Estimates, from a fitted model

Columns: ML-estimated thermal conductivity κ [W m⁻¹ K⁻¹]; ML-estimated enthalpy of formation [eV/atom]; ML-estimated temperature of fusion [K]; ML-estimated volume per atom [Å³]; ML-estimated bulk modulus [GPa]
Ca5Gd6Sn3B6O29 2.1 -3.14 1883 12.1 136
Bi1.97MnNd0.03Te4 1.3 -0.29 936 32 28.8
Rb0.1K0.9ZnF3 4.4 -2.87 1116 13.5 76
sulfur tetrabromide (SBr4) (P31c, No. 159) 0.9 -0.13 294 33 8.0
Eu2Tm5IO9 2.4 -3.65 2278 16.0 112
TiSn 4.4 -0.43 1579 20 101
CrCuTe2 1.4 -0.31 1161 23 52
Au2O9Pr4 2.7 -2.62 1892 14.9 131